Machine-learning estimates for real and hypothetical materials (not simulated directly)

- amorphous silicon aluminum titanium oxide (Al/(Si+Al+Ti) = 0.4, Ti/(Si+Al+Ti) = 0.1): an ML model of a learned potential mass density ρ_m 2.48 g/cm³
- (112)-oriented Ba2 Li1 O4 Sc1 surface [P4/mmm]: ML-r2SCAN+U valence band maximum below the vacuum level 3.83 eV
- KSrBiWO6 [P42/nnm], at 300 K: ML-r2SCAN phonon thermal conductivity of the isotopically pure crystal 1.78 W/(m·K)
- Td-WTe2/single-layer MoSi2N4 contact: ML-r2SCAN+rVV10 with HSE06 band edges (remark: this method failed a lab check) barrier height Φ_Bn 0.95 eV
- Ta3Mn2V6PO12 [Pc]: ML-r2SCAN+U predicted E_g 0.72 eV
- cubic SiC2N4(100) covered by monoclinic La2Si2O7(011), coincidence cell 4: ML-r2SCAN+rVV10 with HSE06 band edges valence band discontinuity ΔE_v (positive if higher in La2Si2O7) -0.22 eV
- quartz-type GeO2(0001) with a TiAl(101) overlayer: ML-r2SCAN+rVV10 with HSE06 band edges barrier height Φ_Bn 0.61 eV
- amorphous silicon aluminum boron oxide (Si0.77Al0.18B0.05O1.885): ML-r2SCAN+rVV10 (remark: a learned potential made the glass) modulus of elasticity in tension 70 GPa
- amorphous Sc58Sb42 oxide: an ML model of a learned potential mass density ρ_m 4.27 g/cm³
- Sn3N4 (tin nitride) [Fd-3m], Si_N: ML-r2SCAN with HSE06 band edges (remark: further charges may be stable) (+/0) thermodynamic transition level above the valence band edge 1.63 eV
- (111)-oriented Ag1 Ge2 Te4 Y1 surface [P21], from the bulk band edges: ML-r2SCAN valence band maximum below the vacuum level 4.91 eV
- (102)-oriented Ga4 Sb2 Se1 Sn1 surface [I-42m]: an ML model of the study of adsorption in HSE06+D4 (starting from r2SCAN+rVV10's structures) S adsorption energy (HSE06+D4) -0.51 eV